Surrogate-model predictions for possibly hypothetical materials:

| compound | symmetry | method | predicted band gap [eV] |
|---|---|---|---|
| Ca5C2N6 | C2/c, no. 15 | ML-GW (G0W0@r²SCAN) | 4.06 |
| Ca2NiH4 | C2/c | ML-HSE | 2.29 |
| EuGe(NbO4)2 | C2/m, no. 12 | ML-HSE | 1.09 |
| Nb3OI3Cl4 | P3m1, no. 156 | ML-DD-r²SCANH with spin-orbit coupling | 1.82 |
| CaMg5N4 | Cmm2, no. 35 | ML-HSE | 2.46 |
| bismuth arsenide | F-43m, no. 216 | ML-HSE | 0.11 |
| SrCaCl3F | P21/c, no. 14 | ML-HSE | 6.92 |
| B11H22IClO2 | P1, no. 1 | ML-HSE | 5.41 |
| C5H3N3 | I-42m, no. 121 | ML-HSE | 5.04 |
| Sr2Mn2Cd2As2Se3 | I-4m2, no. 119 | ML-HSE | 1.46 |
| AcFeGe2O7 | P3121, no. 152 | ML-HSE | 4.15 |
| Mg2ZnCdS4 | Cm | ML-HSEsol | 3.39 |
| Zn3Ti4Mo3O20 | P2/c, no. 13 | ML-HSE | 3.62 |
| YAsO4 | I41/amd | ML-QSGW | 8.72 |
| Ba2VO3(PO4) | Cm, no. 8 | ML-HSE | 5.07 |
| Bi2CaO4 | P2/c, no. 13 | ML-HSE | 3.28 |
| NaCa2IO6 | P21/c, no. 14 | ML-HSE | 4.97 |
| EuReH9 | P63/mmc, no. 194 | ML-HSE | 2.06 |
| SrMg2Nb4O14 | C2, no. 5 | ML-HSE | 3.92 |
| CrV3O8 | P1 | ML-HSE | 1.85 |
| Cu2PtI6 | R-3, no. 148 | ML-HSE | 1.31 |
| Rb4As2O5 | Cm | ML-HSE | 4.45 |
| Fr2Na2Bi6PS15 | P-1, no. 2 | ML-HSE | 1.85 |
| Zr6MnCu | I4/mmm, no. 139 | ML-HSE | 0.00 |